formula  symmetry  case  method  IP [eV]
tetragonal Zn2AlPN4  I-4  (110) surface plane, from the bulk band edges  ML-r2SCAN meta-GGA  6.3